These calculated values have been blurred a little, so none is exact

Task: estimate the approximate HSE06 result for Si migration by the interstitial mechanism in ZnO (space group P63mc) (wurtzite, charge +4).
Answer: migration energy in the (0 0 1) plane 2.34 eV

Q: What does approximate r2SCAN give for zirconium interstitial migration in indium sesquioxide (In₂O₃) (space group Ia3̄) (bixbyite, q=+4) (remark: In r2SCAN a form with the displaced host atom further from the guest, or the host further rearranged, lies up to 0.8 eV below the lowest compact form; The lowest form's or the saddle's largest moves, in the smaller cell and then in HSE06, add up to over 0.8 Å, so HSE06's value is less sure)?
A: The 3D migration energy barrier Em is 1.5 eV.

Task: estimate the approximate r2SCAN result for boron interstitial migration in silicon (Si) (space group Fd3̄m) (diamond-cubic, q=-1).
Answer: 3D migration energy barrier Em 0.35 eV

Task: estimate the approximate r2SCAN result for H migration by the interstitial mechanism in HfSiO4 (space group I41/amd) (zircon-type, charge +1).
Answer: migration barrier along [0 0 1] 0.32 eV

Task: estimate the approximate HSE06 result for magnesium interstitial migration in gallium(III) phosphide (GaP) (space group F4̄3m) (zinc-blende, q=+2).
Answer: 3D migration energy barrier Em 1.3 eV

Task: estimate the approximate r2SCAN result for nickel interstitial migration in boron nitride (BN) (space group P6₃/mmc) (hexagonal, q=0).
Answer: migration energy in the (0 0 1) plane 0.38 eV

Q: What does approximate r2SCAN give for He migration by the interstitial mechanism in Ta (space group Im-3m) (bcc)?
A: The 3D migration energy barrier Em is 0.03 eV.

Q: What does approximate r2SCAN give for chlorine interstitial migration in silicon carbide (SiC) (space group F4̄3m) (3C, q=+1)?
A: The 3D migration energy barrier Em is 1.73 eV.

Q: What does approximate HSE06 give for Fe migration by the interstitial mechanism in SnO2 (space group P42/mnm) (rutile, charge +3, unpaired electrons: 5)?
A: The migration barrier along [0 0 1] is 0.01 eV.

Task: estimate the approximate r2SCAN result for beryllium interstitial migration in yttrium trifluoride (YF₃) (space group Pnma) (orthorhombic, q=+2).
Answer: migration barrier along [0 1 0] 0.69 eV

Task: estimate the approximate r2SCAN result for N migration by the interstitial mechanism in BeO (space group P63mc) (wurtzite, charge -3).
Answer: 3D migration energy barrier Em 3.05 eV

Q: What does approximate r2SCAN give for platinum interstitial migration in germanium oxide (GeO₂) (space group P4₂/mnm) (rutile, q=+2)?
A: The migration barrier along [0 0 1] is 2.04 eV.

Task: estimate the approximate HSE06 result for hafnium interstitial migration in magnesia (MgO) (space group Fm3̄m) (rock-salt, q=+2, unpaired electrons: 2) (remark: If the spin changes on the way, to 0 unpaired electrons, the barrier in r2SCAN could be as low as 0.82 eV; If the spin changes on the way, to 0 unpaired electrons, the barrier in HSE06 could be as low as 0.78 eV).
Answer: 3D migration energy barrier Em 1.58 eV

Task: estimate the approximate HSE06 result for helium interstitial migration in zinc(II) selenide (ZnSe) (space group F4̄3m) (zinc-blende, q=0).
Answer: 3D migration energy barrier Em 0.24 eV

Task: estimate the approximate r2SCAN result for palladium interstitial migration in zirconium oxide (ZrO₂) (space group P2₁/c) (monoclinic, q=0).
Answer: migration energy in the (1 0 0) plane 2.77 eV

Task: estimate the approximate HSE06 result for Au migration by the interstitial mechanism in La2O3 (space group P-3m1) (hexagonal, charge +1).
Answer: migration energy in the (0 0 1) plane 0.58 eV